Formula	Space group	Theory	Remark	Result
Ga0.8Sn0.2O1.6 gate dielectric on 4H-SiC	-	ML-r2SCAN with hybrid band edges	a learned potential made the glass; this method failed a lab check	electron barrier -1.49 eV
Ba2CoGaO5	P1	ML-r2SCAN+U	-	formation energy -2.34 eV/atom